Surrogate-model predictions

Compound & Functional & Remark & Result \\
\hline
hexagonal ZrNi3 (10-10)/hexagonal perovskite Ba5Ta4O15 (0001) interface & ML-predicted r2SCAN+rVV10 & this method failed a lab check: work of separation & work per unit area to separate the interface into two free surfaces 1.47 J/m^2 \\
Fm-3m HfN(100) on Pmmn Cu3Al(001) & ML-predicted r2SCAN+rVV10 & - & work per unit area to separate the interface into two free surfaces 2.28 J/m^2 \\
cubic CsBr (110)/perovskite SrBiO3 (011) interface & ML-predicted r2SCAN+rVV10 & - & work per unit area to separate the interface into two free surfaces 0.38 J/m^2 \\
cubic TaIr3 (100)/orthorhombic IrGe (011) interface & ML-predicted r2SCAN+rVV10 & - & work per unit area to separate the interface into two free surfaces 4.09 J/m^2 \\
hexagonal Ti2GaC (0001)/FeB-type ZrGe (001) interface & ML-predicted r2SCAN+rVV10 & - & work per unit area to separate the interface into two free surfaces 3.61 J/m^2 \\
cubic YH2 (111)/monoclinic ZrO2 (110) interface & ML-predicted r2SCAN+rVV10 & this method failed a lab check: work of separation & work per unit area to separate the interface into two free surfaces 1.13 J/m^2 \\
In (101) on top of antifluorite-structured Na2O (110) & ML-predicted r2SCAN+rVV10 & this method failed a lab check: a work of adhesion's change between two substrates & reversible work per unit area to separate the interface into two free surfaces 1 J/m^2 \\
cubic Bi4Si3O12 (110)/orthorhombic YAlO3 (100) interface & ML-predicted r2SCAN+rVV10 & - & work per unit area to separate the interface into two free surfaces 1.4 J/m^2 \\
orthorhombic Ba2ZnBi2 (010)/CaFe2O4-type SrY2O4 (001) interface & ML-predicted r2SCAN+rVV10 & - & work per unit area to separate the interface into two free surfaces 0.72 J/m^2 \\
cubic InP (110)/orthorhombic Sr2Ta2O7 (010) interface & ML-predicted r2SCAN+rVV10 & - & work per unit area to separate the interface into two free surfaces 0.8 J/m^2 \\
fcc Cu (111)/cubic BaS (100) interface & ML-predicted r2SCAN+rVV10 & this method failed a lab check: work of separation & work per unit area to separate the interface into two free surfaces 0.83 J/m^2 \\
Cmcm Nb2B3(010) on P4/mcc NbTe4(110) & ML-predicted r2SCAN+rVV10 & - & work per unit area to separate the interface into two free surfaces 2.38 J/m^2 \\
Fm-3m ZrC(100) on I4/mcm Hf2Si(211) & ML-predicted r2SCAN+rVV10 & - & work per unit area to separate the interface into two free surfaces 2.73 J/m^2 \\
B2 TiTc (110)/chalcopyrite AgInTe2 (110) interface & ML-predicted r2SCAN+rVV10 & this method failed a lab check: work of separation & work per unit area to separate the interface into two free surfaces 1.96 J/m^2 \\
Ba (110) on top of zircon-structured HfSiO4 (100) & ML-predicted r2SCAN+rVV10 & this method failed a lab check: a work of adhesion's change between two substrates & reversible work per unit area to separate the interface into two free surfaces 0.89 J/m^2 \\
monoclinic AlGa3N4 (010) [wurtzite (11-20)]/tetragonal WO3 (001) interface & ML-predicted r2SCAN+rVV10 & - & work per unit area to separate the interface into two free surfaces 0.94 J/m^2 \\